A fitted model's guesses (not simulated directly)

According to ML-r²SCAN+rVV10 with HSE06 band edges, a cesium atom occupying an yttrium lattice site in YTlP₁₂S₂₀ [C2/m] (at the allowed chemical potentials that minimize its formation energy) (remark: further charges may be stable) has a formation energy with the Fermi level at midgap of 1.63 eV.
At the ML-r2SCAN meta-GGA level, amorphous Al54La46 oxide (remark: a learned potential made the glass) shows a predicted band gap (tail states included) of 4.07 eV.
At the ML-r2SCAN meta-GGA level, Y₃₆W₅SbO₇₂ [P1̄] shows a predicted band gap of 0.00 eV.
According to ML-r²SCAN+rVV10, a neutral selenium-site vacancy in Sn₆Se₅ [C2/m] (Se-rich growth conditions) has an energy of formation of 1.92 eV.
At the ML-r²SCAN+U level, V₂TiO₆ [P1] shows a predicted band gap of 0.80 eV.
According to ML-r²SCAN+rVV10, a single silicon impurity atom in carbon [R3̄m] has a solution enthalpy referenced to the pure solute element of 4.34 eV.
According to ML-r²SCAN with HSE06 band edges, PdSb2 on Ge(001) (remark: this method failed a lab check) has an electron barrier height of 0.69 eV.
According to an ML model of a learned potential, amorphous Si₁₅.₉Sr₁₅.₁Al₄.₄Sc₄.₄O₆₀.₂ has a mass density of 3.46 g/cm³.